Surrogate-model predictions

crystal, method, remark, work of separation [J/m²]
Zr₂Si(001) [I4/mcm]/Mo(100) [Im3̄m] junction, estimated r²SCAN+rVV10, -, 4.5
Pd(111) on Al-ended AlB2(0001) (aluminium diboride structure), estimated r²SCAN+rVV10, "this method has passed no lab check, and failed one on pairs that react", 4.9
NiSb₂(101) [Pnnm]/Ni₅Ge₃(100) [C2] junction, estimated r²SCAN+rVV10, -, 2.4
F-43m GaSb(110) on F-43m CdSe(110), estimated r²SCAN+rVV10, -, 1.1